Calculated results with some random noise added

The Si_Hf substitutional defect immediately neighbouring the F-on-O substitution in HfSiO4 (I41/amd) was studied in approximate HSE06 (remark: F_O–Si_Hf(-5) can rearrange into a lower defect; some electrons of F_O–Si_Hf(-5) may be the host's own; F_O–Si_Hf(-5) may not be converged; the host may rearrange around F_O(-1)), where its reaction energy gain for F_O(-1) + Si_Hf(-2) + 2 e⁻ → F_O–Si_Hf(-5) equals -0.33 eV.
Be on Al's site next to Zn on Al's site in wurtzite AlN was studied in approximate HSE06, where its binding energy (positive if they attract) (between neutral defects) equals 0.12 eV.
Within approximate HSE06, Li on Ga's site next to Si on Ga's site in wurtzite GaN (P63mc) is found to have a binding energy (positive if they attract) (Fermi level at the conduction band's bottom) of 0.98 eV.
Within approximate HSE06, the nearest-neighbour configuration of Al on the Zr sublattice and substitutional Ti on the Hf site in HfZrO4 (Pc) (an ordered alloy) is found to have a defect-pair binding energy for Al_Zr(-1) + Ti_Hf(-2) → Al_Zr–Ti_Hf(-3) of 0.35 eV.
W substituting for Hf next to a vacancy left by a missing O atom in monoclinic HfO2 was studied in approximate HSE06, where its charge-conserving binding energy for W_Hf(0) + v_O(0) → W_Hf–v_O(0) equals 0.72 eV.
Within approximate HSE06, Ge occupying one Si site in the first coordination shell of Ge substituting for Si in β-Si3N4 (P63/m) (remark: Ge_Si–Ge_Si(-4) has rearranged away from the named sites; Ge_Si–Ge_Si(-4) may not be converged; some electrons of Ge_Si–Ge_Si(-4) may be the host's own) is found to have a binding energy when E_F lies at the conduction band's bottom of -1.65 eV.
A complex of P replacing a Si atom and S replacing a Si atom in silicon was studied in approximate HSE06, where its binding energy for all-neutral constituents equals 0.63 eV.
Within approximate HSE06, the In_Sn-H_i complex in cassiterite (SnO2) is found to have a binding energy (positive if they attract) (In_Sn(0) + H_i(+1) → In_Sn–H_i(+1)) of 0.74 eV.
The Cl_O-Ge_Ga complex in monoclinic Ga2O3 was studied in approximate HSE06, where its binding energy associated with Cl_O(+1) + Ge_Ga(+1) + 2 e⁻ → Cl_O–Ge_Ga(0) equals -0.07 eV.
A complex of one Zn atom in place of a host Al atom and the V_O defect at nearest-neighbour separation in alpha-Al2O3 (R-3c) was studied in approximate HSE06, where its binding energy (positive if they attract) (Zn_Al(-1) + v_O(+1) → Zn_Al–v_O(0)) equals 1.57 eV.
A complex of Nb substituting for Zr and interstitial O at nearest-neighbour separation in monoclinic ZrO2 (P21/c) was studied in approximate HSE06, where its binding energy, neutral complex from neutral partners equals 1.33 eV.
The Si_In-V_O pair in bixbyite In2O3 (Ia-3) was studied in approximate HSE06, where its stabilization energy of the pair in Si_In(+1) + v_O(+2) → Si_In–v_O(+3) equals 0.84 eV.
Within approximate HSE06, B at a Si site paired with a missing N atom in orthorhombic Si2N2O (remark: B_Si–v_N can rearrange into a lower defect; v_N can rearrange into a lower defect) is found to have a defect-pair binding energy for B_Si(-1) + v_N(-1) → B_Si–v_N(-2) of -0.83 eV.
Within approximate HSE06, a vacant O site adjacent to one Hf atom in place of a host La atom in hexagonal La2O3 is found to have a defect-pair binding energy for Hf_La(+1) + v_O(+1) → Hf_La–v_O(+2) of 0.58 eV.
Mg on Ga's site next to a vacancy of Ga in zinc-blende GaAs (F-43m) was studied in approximate HSE06 (remark: Mg_Ga–v_Ga(0) can rearrange into a lower defect; the host may rearrange around Mg_Ga–v_Ga(0); Mg_Ga–v_Ga can rearrange into a lower defect; v_Ga can rearrange into a lower defect), where its binding energy of the 0 complex equals 0.89 eV.
A Se_S substitution next to a vacant S site in 2H-MoS2 (P63/mmc) was studied in approximate HSE06, where its binding energy with the Fermi level at mid-gap equals 0.1 eV.
Within approximate HSE06, a Re atom occupying a W site next to a H interstitial in 2H-WS2 (P63/mmc) (remark: the donor level of Re_W is probably too deep) is found to have a binding energy with the Fermi level at mid-gap of 0.75 eV.
The B_C-B_Si complex in 4H-SiC (P63mc) was studied in approximate HSE06, where its binding energy of the pair in charge state -2 equals -0.33 eV.
Within approximate HSE06, a complex of the H_i defect and the As_Ge substitutional defect at nearest-neighbour separation in germanium is found to have a pair binding energy at total charge 0 of 0.99 eV.
Within approximate HSE06, the Al_C-B_C pair in diamond (C) is found to have a charge-conserving binding energy for Al_C(+1) + B_C(-1) → Al_C–B_C(0) of 2.54 eV.
N substituting for B beside Mg substituting for B in bulk hexagonal BN was studied in approximate HSE06, where its fixed-charge binding energy for Mg_B(-1) + N_B(+1) → Mg_B–N_B(0) equals 2.38 eV.
Within approximate HSE06, the Mg_Zn substitutional defect paired with Ag at a site normally held by Zn at nearest-neighbour distance in wurtzite ZnO (P63mc) is found to have a binding energy associated with Ag_Zn(0) + Mg_Zn(0) → Ag_Zn–Mg_Zn(0) of 0.5 eV.